Values estimated by a neural network for real and hypothetical materials.

formula & space group & case & functional & result \\
\hline
glassy Y₀.₇₅Si₀.₂₅O₁.₃₉₃N₀.₁₅₅ & - & - & an ML model of a learned potential & mass density ρ_m 4.62 g/cm3 \\
V₂NiPd & P4/mmm & (211) surface & ML-RPBE & adsorption energy of atomic hydrogen at the GGA-RPBE level -0.68 eV \\
SeCu₃Co₄O₁₂ & R3 & - & ML-r2SCAN+U & high-frequency dielectric constant 8.3 \\
Na₄MgRe₂N₆ & P-1 & V_N migration, ion charge: -3, path: the easiest & ML-r2SCAN on a learned potential's paths & activation energy for migration 1.33 eV \\